Read every value below as a machine-learned estimate of what the stated method would give, not as a calculation or measurement. Some random noise has been added.

When Li at an interstitial site placed at the Nb₃Pt (relaxed from COD 1538015)-on-Si (110) interface (remark: an idealized interface) is treated with ML-predicted r²SCAN, the dopant segregation energy is -0.37 eV.
With exchange and correlation described by ML-predicted r²SCAN, the segregation energy (best interface site versus semiconductor bulk, negative values favour pile-up) for a single Ta interstitial at the boundary between Si (111) and a film of Pt (remark: an idealized interface) is -2.80 eV.
With the ML-predicted r²SCAN functional, the relaxed separation energy per unit area for the CuAu (101)/MoO₂ (-101) interface after the addition of 9.2e14 atoms/cm² of S (remark: not checked against measurements) works out to 0.3 J m-2.
Property: relaxed film-substrate work of separation; system: Au (001) bonded to TaC (001) with 1.11 ML of F in between (remark: not checked against measurements); ML-predicted r²SCAN value: 0.2 J m-2.
The ML-predicted r²SCAN result for the interface segregation energy (lowest-energy interface site minus semiconductor bulk site) of one Ta atom in an interstitial position at the plane of contact between Ca and Si (001) (remark: an idealized interface) is about -1.1 eV.
The interfacial work of separation (both surfaces relaxed, impurity retained by the one that binds it more strongly) for a layer of Cr (110) on a substrate of VSi-terminated V₃Si (001) with Si at a coverage of 1.33 ML sandwiched between them (remark: not checked against measurements), according to ML-predicted r²SCAN, is 3.1 J m-2.
